Values estimated by a neural network for possibly hypothetical materials.

Calculations on the ThO2(110)–Cu(001) interface with ML-r2SCAN+rVV10 with HSE06 band edges yield a barrier height ΦBn of 3.01 eV. Calculations on the Na2O(110)–Zn(0001) interface with ML-r2SCAN+rVV10 with HSE06 band edges yield a barrier height ΦBn of 0.65 eV. With ML-r2SCAN+rVV10 with HSE06 band edges, we obtain for the baddeleyite-type ZrO2(111)–Sn(100) interface a barrier height ΦBn of 1.23 eV. With ML-r2SCAN+rVV10 with HSE06 band edges, we obtain for the TiO2-terminated BaTiO3(001)–Tl(0001) interface a barrier height ΦBn of -0.03 eV. With ML-r2SCAN+rVV10 with HSE06 band edges, we obtain for the KCl(110)–Tl(0001) interface a barrier height ΦBn of 2.48 eV. Calculations on the LiNbO3(11−20)–Ag(001) interface with ML-r2SCAN+rVV10 with HSE06 band edges yield a barrier height ΦBn of 0.69 eV. Calculations on the AlN(11−20)–TiAl(101) interface with ML-r2SCAN+rVV10 with HSE06 band edges yield a barrier height ΦBn of 2.57 eV. With ML-r2SCAN+rVV10 with HSE06 band edges, we obtain for Al(001) on In2O3(110) (bixbyite structure) a barrier height ΦBn of -0.53 eV. With ML-r2SCAN+rVV10 with HSE06 band edges, we obtain for Na(110) on NaTaO3(010) (orthorhombic perovskite structure) a barrier height ΦBn of -0.08 eV. With ML-r2SCAN+rVV10 with HSE06 band edges, we obtain for the Si2N2O(110)–Mg(0001) interface a barrier height ΦBn of 3.43 eV. Calculations on Os(0001) on Ga2O3(11−20) (corundum structure) with ML-r2SCAN+rVV10 with HSE06 band edges yield a barrier height ΦBn of 1.14 eV. With ML-r2SCAN+rVV10 with HSE06 band edges, we obtain for the BaO-terminated BaZrO3(001)–CuAu(101) interface a barrier height ΦBn of 2.30 eV. With ML-r2SCAN+rVV10 with HSE06 band edges, we obtain for the tetragonal zirconia-type ZrO2(001)–Sb(0001) interface a barrier height ΦBn of 1.40 eV. Calculations on the ThO2(111)–Os(0001) interface with ML-r2SCAN+rVV10 with HSE06 band edges yield a barrier height ΦBn of 2.70 eV. With ML-r2SCAN+rVV10 with HSE06 band edges, we obtain for the AlN(11−20)–Co(0001) interface a barrier height ΦBn of 2.95 eV. With ML-r2SCAN+rVV10 with HSE06 band edges, we obtain for the ThO2(111)–Co(0001) interface a barrier height ΦBn of 2.36 eV. Calculations on In(101) on BiOCl(001) (matlockite structure) with ML-r2SCAN+rVV10 with HSE06 band edges yield a barrier height ΦBn of -0.19 eV. Calculations on Pt(001) on Li2O(111) (antifluorite structure) with ML-r2SCAN+rVV10 with HSE06 band edges yield a barrier height ΦBn of 4.66 eV. With ML-r2SCAN+rVV10 with HSE06 band edges, we obtain for the YVO4(110)–Mo(110) interface a barrier height ΦBn of 0.36 eV. With ML-r2SCAN+rVV10 with HSE06 band edges, we obtain for the BaO(110)–Ag(111) interface a barrier height ΦBn of 1.29 eV. With ML-r2SCAN+rVV10 with HSE06 band edges, we obtain for the MgO(110)–Ru(0001) interface a barrier height ΦBn of 3.14 eV. Calculations on the Ta3N5(110)–Zr(0001) interface with ML-r2SCAN+rVV10 with HSE06 band edges yield a barrier height ΦBn of 0.25 eV. Calculations on AgMg(110) on BeAl2O4(101) (olivine structure) with ML-r2SCAN+rVV10 with HSE06 band edges yield a barrier height ΦBn of 3.86 eV. Calculations on Ni(001) on Ta2O5(110) (B-type pentoxide structure) with ML-r2SCAN+rVV10 with HSE06 band edges yield a barrier height ΦBn of 1.72 eV.